Estimates from a network trained on simulations for materials that may not exist (not calculations)

At the ML-r2SCAN + spin-orbit coupling level, Al₂GeS₄ (C2/m, No. 12) shows a conduction spin splitting of 0.0 meV.
According to ML-r2SCAN + spin-orbit coupling, Cs3CoO3 (P21/c) has a conduction spin splitting of 0.0 meV.
According to ML-r2SCAN + spin-orbit coupling, Mg₂(AsF₆)(HF₂)F₂ (P1̄, No. 2) has a conduction spin splitting of 0.0 meV.
According to ML-r2SCAN + spin-orbit coupling, C₃H₄N₂O₂ (C2/c, No. 15) has a conduction spin splitting of 0.0 meV.
At the ML-r2SCAN + spin-orbit coupling level, NaAg₆(BO₃)₂F (Pnma, No. 62) shows a conduction spin splitting of 0.0 meV.
At the ML-r2SCAN + spin-orbit coupling level, MgMnCr₄Se₈ (F4̄3m, No. 216) shows a conduction spin splitting of 0.0 meV.
At the ML-r2SCAN + spin-orbit coupling level, CsK₂SrBr₅ (Immm, No. 71) shows a conduction spin splitting of 0.0 meV.
According to ML-r2SCAN + spin-orbit coupling, Zn2MgSbAs (Cmc21) has a conduction spin splitting of 0.2 meV.
At the ML-r2SCAN + spin-orbit coupling level, K3TaTe4 (Cmc21) shows a conduction spin splitting of 0.7 meV.
At the ML-r2SCAN + spin-orbit coupling level, La₂ZnZrO₆ (Cmc2₁, No. 36) shows a conduction spin splitting of 0.0 meV.
According to ML-r2SCAN + spin-orbit coupling, Rb₅Nb(CN)₈ (I4̄, No. 82) has a conduction spin splitting of 0.0 meV.
According to ML-r2SCAN + spin-orbit coupling, Cs2RbIn3F12 (R-3m) has a conduction spin splitting of 0.0 meV.
According to ML-r2SCAN + spin-orbit coupling, KRuInH₆ (P312, No. 149) has a conduction spin splitting of 22.6 meV.
According to ML-r2SCAN + spin-orbit coupling, Cs₂Mo₂O₇ (Ama2, No. 40) has a conduction spin splitting of 2.8 meV.
At the ML-r2SCAN + spin-orbit coupling level, Ca₄Cu₃Si₂Bi₃Te₃O₁₁ (P1̄, No. 2) shows a conduction spin splitting of 0.0 meV.
At the ML-r2SCAN + spin-orbit coupling level, Na5CuO2S (P4/mmm) shows a conduction spin splitting of 0.0 meV.
According to ML-r2SCAN + spin-orbit coupling, RbCaBiBr6 (P-31c) has a conduction spin splitting of 0.0 meV.
At the ML-r2SCAN + spin-orbit coupling level, BaSr₃Ni₄O₈ (I4̄2d, No. 122) shows a conduction spin splitting of 0.0 meV.
At the ML-r2SCAN + spin-orbit coupling level, Ra₈SbPN₂O₂ (P6₃/mmc, No. 194) shows a conduction spin splitting of 0.0 meV.
According to ML-r2SCAN + spin-orbit coupling, KLiTeF₆ (P3̄1c, No. 163) has a conduction spin splitting of 0.0 meV.
At the ML-r2SCAN + spin-orbit coupling level, Li4SnZrO6 (C2) shows a conduction spin splitting of 0.0 meV.
At the ML-r2SCAN + spin-orbit coupling level, Cs4KNaGa2F12 (P1) shows a conduction spin splitting of 0.0 meV.
According to ML-r2SCAN + spin-orbit coupling, CsNaHgF6 (P312) has a conduction spin splitting of 5.2 meV.
According to ML-r2SCAN + spin-orbit coupling, OS (C2, No. 5) has a conduction spin splitting of 0.1 meV.
At the ML-r2SCAN + spin-orbit coupling level, Se10H16P2O4 (P21) shows a conduction spin splitting of 1.1 meV.
According to ML-r2SCAN + spin-orbit coupling, SrTiN₂ (R3̄m, No. 166) has a conduction spin splitting of 0.0 meV.
According to ML-r2SCAN + spin-orbit coupling, Sr₆CaZr(BO₃)₆ (R3̄, No. 148) has a conduction spin splitting of 0.0 meV.
According to ML-r2SCAN + spin-orbit coupling, NiCu₂O₂ (I4₁/amd, No. 141) has a conduction spin splitting of 0.0 meV.
At the ML-r2SCAN + spin-orbit coupling level, Rb2TlRhF6 (Fm-3m) shows a conduction spin splitting of 0.0 meV.
At the ML-r2SCAN + spin-orbit coupling level, MgBeB₁₄ (Imma, No. 74) shows a conduction spin splitting of 0.0 meV.
According to ML-r2SCAN + spin-orbit coupling, Tl₂PbMgF₆ (P4/mmm, No. 123) has a conduction spin splitting of 0.0 meV.
At the ML-r2SCAN + spin-orbit coupling level, NaHoW2O8 (I-4) shows a conduction spin splitting of 2.5 meV.